Surrogate-model predictions

Task: estimate the estimated r²SCAN+rVV10 result for the cubic SrTl(100)/rhombohedral CuAlO2(01-12) interface (remark: this method failed a lab check: work of separation).
Answer: interfacial work of separation 1.1 J m⁻²

Task: estimate the estimated r²SCAN+rVV10 result for the cubic CoSi2(111)/cubic ScPt(110) interface.
Answer: interfacial work of separation 3.1 J m⁻²

Task: estimate the estimated r²SCAN+rVV10 result for P4/nmm Ba2OTe(001) on P213 FeSi(100).
Answer: interfacial work of separation 0.79 J m⁻²

Task: estimate the estimated r²SCAN+rVV10 result for the rhombohedral KNdTe2(10-14)/cubic GaN(110) interface.
Answer: interfacial work of separation 1.08 J m⁻²

Q: What does estimated r²SCAN+rVV10 give for the CaCu5-type YCo5(10-10)/cubic LaZn(100) interface?
A: The interfacial work of separation is 3.6 J m⁻².

Q: What does estimated r²SCAN+rVV10 give for Fm-3m Th(100) on Pm-3m AuZn(100)?
A: The interfacial work of separation is 3.12 J m⁻².

Task: estimate the estimated r²SCAN+rVV10 result for P63/mmc Zr3Al3C5(0001) on P21/m ZrTe3(001).
Answer: interfacial work of separation 1.63 J m⁻²

Q: What does estimated r²SCAN+rVV10 give for the Pd(111)/C54-structured TiSi2(010) interface (remark: this method has passed no lab check, and failed one on pairs that react)?
A: The interfacial work of separation is 4.21 J m⁻².

Q: What does estimated r²SCAN+rVV10 give for the cubic LuS(100)/rhombohedral Sr2NI(11-20) interface (remark: this method failed a lab check: work of separation)?
A: The interfacial work of separation is 0.57 J m⁻².

Task: estimate the estimated r²SCAN+rVV10 result for P-4m2 CdZnTe2(112) [zincblende (110)] on C2/m BaBiO3(111).
Answer: interfacial work of separation 0.75 J m⁻²

Q: What does estimated r²SCAN+rVV10 give for Fm-3m Co(110) on I4/mcm Mo5Ge3(110)?
A: The interfacial work of separation is 4.53 J m⁻².

Q: What does estimated r²SCAN+rVV10 give for Cmcm Ca3VN3(001) on I-42d CdSiAs2(110)?
A: The interfacial work of separation is 1.3 J m⁻².

Q: What does estimated r²SCAN+rVV10 give for R-3c Al2O3(01-12) on Fm-3m Be2C(111)?
A: The interfacial work of separation is 1.64 J m⁻².

Task: estimate the estimated r²SCAN+rVV10 result for the monoclinic MoO2(010)/tetragonal LuPO4(110) interface (remark: this method failed a lab check: work of separation).
Answer: interfacial work of separation 0.99 J m⁻²

Q: What does estimated r²SCAN+rVV10 give for the cubic Ir(110)/orthorhombic CaZrO3(001) interface (remark: this method failed a lab check: work of separation)?
A: The interfacial work of separation is 2.07 J m⁻².

Task: estimate the estimated r²SCAN+rVV10 result for F-43m ZnSe(110) on P63/mmc InGaO3(0001).
Answer: interfacial work of separation 1.08 J m⁻²